# A fitted model's guesses for known or invented materials

ML-DFT-r2SCAN predicts that Pd5Fe2Sn2 (I4/mmm, no. 139) has a K0 of 150 GPa.